Approximate values from a learned model for known or invented materials (not simulated directly):

At the ML-r²SCAN level, Ti$_3$Rh$_7$Si$_4$ in C2/m shows a best-axis ρλ of 16.6 ×10⁻¹⁶ Ω m².